Machine-learning estimates, not calculations

Crystal	Method	Work of separation W_sep [J/m^2]
P21/m TaSe3(001) on Pm-3m FeCo(110)	surrogate r²SCAN+rVV10	1.98